Bi solute in Ta at 450 K; ML-r2SCAN meta-GGA; segregation free energy at grain boundaries (ΔF_seg): -0.76 eV
PdS₂ monolayer contacted by ZrC(100); ML-r2SCAN+rVV10 with HSE06 band edges (remark: this method failed a lab check); n-type Schottky barrier height: 0.53 eV
Ca₄Zn₃Pb(011) surface in Pmna, No. 53; ML-r2SCAN meta-GGA; work function Φ: 2.88 eV
TiAlSi in Pnma, No. 62; ML-r2SCAN meta-GGA; electrical resistivity at 300 K: 25.6 micro-ohm cm
a-La–Hf–Ta–O (27 at.% La, 5.2 at.% Hf, 4.8 at.% Ta and 63 at.% O); ML-r2SCAN with HSE06's shift (remark: a learned potential made the glass; this method failed a lab check); predicted Tauc band gap: 5.08 eV
InₓGa₁₋ₓAs (x = 0.5625)–InAs₁₋ₓPₓ (x = 0.5625) heterointerface grown on GaSb(001); ML-HSE06+SOC (remark: this method failed a lab check); electron barrier from In₀.₅₆₂₅Ga₀.₄₃₇₅As into InAs₀.₄₃₇₅P₀.₅₆₂₅: 0.21 eV
dimagnesium germanide in Fm-3m, No. 225, Ta at an interstitial site; ML-r2SCAN with HSE06 band edges (remark: further charges may be stable); donor level (+/0) above Ev: 0.39 eV
GeWO4 in P-1; ML-r2SCAN+U; predicted VBM–CBM gap: 1.81 eV
Fm-3m TaN(100) on I4/mmm SnF4(001); ML-r2SCAN+rVV10 with HSE06 band edges (remark: this method failed a lab check); n-type Schottky barrier height: 0.03 eV
GdAl35N36 in P3m1, (10-13) surface, from the bulk band edges; ML-r2SCAN meta-GGA; IP: 5.73 eV
Sr₅InGa₂ in I4/mcm, No. 140; ML-HSE06 hybrid DFT; predicted VBM–CBM gap: 0.00 eV
silver tetrachlorogallate in P2₁/c, No. 14; ML-r2SCAN+rVV10; predicted VBM–CBM gap: 3.33 eV
HgCd2Te3 in Cc, Li on Hg's site; ML-r2SCAN+rVV10 with HSE06 band edges (remark: further charges may be stable); acceptor ionization energy (0/-): 0.01 eV
a-GeSbS (atomic ratio Ge:Sb:S = 18:9:73); ML-r2SCAN+D3 (remark: a learned potential made the glass); ΔEf: -0.17 eV per atom
Y₂TeO₆ in P2₁2₁2₁, No. 19; ML-r2SCAN meta-GGA; hole mass: 13.7 m0
CuBe₂ScSe₄ in I-4, No. 82, Li dopant on a Be site; an ML model of the study of a defect (r2SCAN, against HSE06's band edges) (remark: further charges may be stable); defect formation energy E_f (EF at midgap, most favorable chemical potentials): -0.13 eV
a-InGeSbTe (atomic ratio In:Ge:Sb:Te = 20:51:9:20); ML-r2SCAN+rVV10 (remark: a learned potential made the glass); energy of formation: 0.03 eV per atom
C₁₄H₁₈N₂O₃S in P-1, No. 2; ML-HSE06 hybrid DFT; predicted VBM–CBM gap: 4.09 eV
AlCd on an a-HfO₂ substrate, interfacial oxygen 4.5 nm⁻²; ML-r2SCAN meta-GGA (remark: a learned potential made the glass); unrelaxed work of separation: 3.43 J/m2
SrBePF in P4/nmm, Y on Sr's site; ML-DD-RSH-CAM (remark: further charges may be stable); acceptor ionization energy (0/-): 2.68 eV
Cr₂(Ti₂O₄)Cl₂·2H₂O in C2/m, No. 12, Ti monovacancy; ML-HSE06 hybrid DFT (remark: further charges may be stable); donor level (+/0) above Ev: 0.82 eV
lithium zinc phosphide(001) surface in P4/nmm, No. 129; ML-r2SCAN meta-GGA; specific surface energy: 0.42 J/m2
β-(InₓGa₁₋ₓ)₂O₃ (x = 0.125)–β-(AlₓGa₁₋ₓ)₂O₃ (x = 0.625) heterointerface grown on β-Al₁.₅Ga₀.₅O₃(−201); an ML model of a dielectric-dependent hybrid+SOC (remark: this method failed a lab check); electron barrier from β-In₀.₂₅Ga₁.₇₅O₃ into β-Al₁.₂₅Ga₀.₇₅O₃: 1.28 eV
HfPt2O3F6 in Pm, at 300 K; ML-r2SCAN+rVV10; isotopically pure lattice thermal conductivity: 6.8 W/(m K)
BaCu2O2 in I41/amd, K on Ba's site; ML-HSE06 hybrid DFT (remark: further charges may be stable); acceptor ionization energy (0/-): 0.01 eV
Mn₂NbGa₂ in Cmmm, No. 65, neutral Ga monovacancy, Ga-rich chemical potentials; ML-r2SCAN meta-GGA; E_form: 1.72 eV
ScTiN in P-6m2; ML-r2SCAN meta-GGA; electrical resistivity at 300 K: 47 micro-ohm cm
Zr₅FeBi₃(011) surface in P2, No. 3; ML-r2SCAN meta-GGA; specific surface energy: 1.06 J/m2
Mg₂Fe₂Ni₃I₈Cl₆ in Imma, No. 74; ML-r2SCAN+U; hole mass: 2.71 m0
a-ZrSe (atomic ratio Zr:Se = 38:62); ML-r2SCAN+rVV10 (remark: a learned potential made the glass); mass density (ρ): 5.44 g/cm3
CaCo2SiC in Cmcm; ML-r2SCAN meta-GGA; B0: 151 GPa
hexagonal C(0001) contact to orthorhombic Ca₂Si(001); ML-r2SCAN+rVV10 with HSE06 band edges (remark: this method failed a lab check); n-type Schottky barrier height: 0.73 eV